Machine-learning estimates, not calculations

α-beryllia, (Mg(Be) + Hf(Be)) complex
functional: ML-predicted hybrid DFT (HSE06)
remark: shallow levels aren't counted
transition level (0/2-) above Ev: 8.49 eV

β-silicon nitride, (Zn(Si) + Te(N)) complex
functional: estimated hybrid DFT (HSE06)
remark: shallow levels aren't counted
donor level (+/0) above Ev: 1.22 eV

A-lanthana, (Cu(La) + C(La)) complex
functional: estimated hybrid DFT (HSE06)
remark: shallow levels aren't counted
transition level (5-/7-) above Ev: 4.69 eV

monoclinic zirconium dioxide [P21/c, no. 14], (Se(O) + In(Zr)) complex
functional: surrogate hybrid DFT (HSE06)
remark: shallow levels aren't counted
transition level (+/-) above Ev: 1.91 eV

cassiterite (stannic oxide), (Si(Sn) + Al(Sn)) complex
functional: surrogate hybrid DFT (HSE06)
remark: shallow levels aren't counted
double donor level (2+/+) above Ev: 0.07 eV

zincblende indium(III) phosphide [F-43m, no. 216], (Nb(In) + Mo(In)) complex
functional: estimated hybrid DFT (HSE06)
remark: shallow levels aren't counted
double donor level (2+/+) above Ev: 0.7 eV

3C-silicon carbide [F-43m, no. 216], (Na(i) + W(C)) complex
functional: ML-predicted hybrid DFT (HSE06)
remark: shallow levels aren't counted
double donor level (2+/+) above Ev: 1.95 eV

monoclinic HfO2 [P21/c], Cu on Hf's site next to interstitial O
functional: surrogate hybrid DFT (HSE06)
remark: shallow levels aren't counted
transition level (4-/5-) above Ev: 3.65 eV

2H-aluminum nitride, (O(i) + Ga(Al)) complex
functional: surrogate hybrid DFT (HSE06)
remark: shallow levels aren't counted
transition level (0/2-) above Ev: 3.08 eV

bixbyite indium(III) oxide [Ia-3, no. 206], (Sn(In) + P(O)) complex
functional: estimated hybrid DFT (HSE06)
remark: shallow levels aren't counted
transition level (4+/2+) above Ev: 1.32 eV

2H-molybdenum disulphide [P63/mmc, no. 194], (Re(Mo) + Ni(Mo)) complex
functional: estimated hybrid DFT (HSE06)
remark: shallow levels aren't counted
double acceptor level (-/2-) above Ev: 1.11 eV

CuAu-I ordered In0.5Ga0.5As [P-4m2, no. 115], (v(In) + Hf(In)) complex, alloy in an ordered configuration
functional: ML-predicted hybrid DFT (HSE06)
remark: shallow levels aren't counted
double acceptor level (-/2-) above Ev: 0.56 eV

c-boron nitride, (v(B) + Mg(B)) complex
functional: ML-predicted hybrid DFT (HSE06)
remark: shallow levels aren't counted
triple acceptor level (2-/3-) above Ev: 3.61 eV

monoclinic ordered Hf0.5Zr0.5O2 [Pc, no. 7], (O(i) + Si(Hf)) complex, alloy in an ordered configuration
functional: surrogate hybrid DFT (HSE06)
remark: shallow levels aren't counted
transition level (0/2-) above Ev: 2.32 eV

periclase (magnesia), (Cr(i) + Sr(Mg)) complex
functional: ML-predicted hybrid DFT (HSE06)
remark: shallow levels aren't counted
donor level (+/0) above Ev: 4.93 eV

monoclinic gallium(III) oxide, (Ga(i) + Se(O)) complex
functional: ML-predicted hybrid DFT (HSE06)
remark: shallow levels aren't counted
transition level (5+/3+) above Ev: 0.71 eV

zircon-type hafnium orthosilicate, (Ni(i) + Lu(Si)) complex
functional: surrogate hybrid DFT (HSE06)
remark: shallow levels aren't counted
acceptor level (0/-) above Ev: 4.04 eV

tetragonal germania, (Si(Ge) + Al(Ge)) complex
functional: ML-hybrid DFT (HSE06)
remark: shallow levels aren't counted
acceptor level (0/-) above Ev: 0.38 eV

diamond cubic silicon [Fd-3m, no. 227], (H(i) + Cl(Si)) complex
functional: estimated hybrid DFT (HSE06)
remark: shallow levels aren't counted
donor level (+/0) above Ev: 0.8 eV

θ-aluminum oxide, (Fe(i) + v(O)) complex
functional: ML-hybrid DFT (HSE06)
remark: shallow levels aren't counted
triple donor level (3+/2+) above Ev: 2.18 eV

hexagonal gallium(III) nitride, (Sr(Ga) + F(N)) complex
functional: surrogate hybrid DFT (HSE06)
remark: shallow levels aren't counted
transition level (+/-) above Ev: 3.04 eV

anatase (titania), (v(Ti) + In(Ti)) complex
functional: ML-predicted hybrid DFT (HSE06)
remark: shallow levels aren't counted
transition level (-/5-) above Ev: 1.97 eV

zincblende gallium(III) arsenide, (O(i) + O(As)) complex
functional: estimated hybrid DFT (HSE06)
remark: shallow levels aren't counted
transition level (+/-) above Ev: 0.95 eV

wurtzite zinc(II) oxide, (Si(Zn) + Ge(Zn)) complex
functional: surrogate hybrid DFT (HSE06)
remark: shallow levels aren't counted
transition level (4+/2+) above Ev: 1.49 eV

diamond (carbon), (N(i) + S(C)) complex
functional: ML-estimated hybrid DFT (HSE06)
remark: shallow levels aren't counted
acceptor level (0/-) above Ev: 4.62 eV

tetragonal zirconium orthosilicate [I41/amd, no. 141], (Y(Zr) + W(Si)) complex
functional: surrogate hybrid DFT (HSE06)
remark: shallow levels aren't counted
double acceptor level (-/2-) above Ev: 6.07 eV

tetragonal STO, (Zn(Sr) + W(Sr)) complex
functional: ML-predicted hybrid DFT (HSE06)
remark: shallow levels aren't counted
double acceptor level (-/2-) above Ev: 3.38 eV

cubic scandia [Ia-3, no. 206], (Lu(Sc) + Hf(Sc)) complex
functional: ML-estimated hybrid DFT (HSE06)
remark: shallow levels aren't counted
transition level (+/-) above Ev: 5.2 eV

CaF2 [Fm-3m], I on F's site next to interstitial K
functional: surrogate hybrid DFT (HSE06)
remark: shallow levels aren't counted
transition level (4+/3+) above Ev: 0.46 eV

sinoite (disilicon dinitride oxide), (v(N) + Na(Si)) complex
functional: ML-hybrid DFT (HSE06)
remark: shallow levels aren't counted
transition level (2+/0) above Ev: 0.91 eV

α-quartz silicon dioxide [P3221, no. 154], (Li(i) + As(Si)) complex
functional: surrogate hybrid DFT (HSE06)
remark: shallow levels aren't counted
transition level (0/2-) above Ev: 7.29 eV

ceria (cerium dioxide) [Fm-3m, no. 225], (N(O) + In(Ce)) complex
functional: ML-estimated hybrid DFT (HSE06)
remark: shallow levels aren't counted
double donor level (2+/+) above Ev: 1.95 eV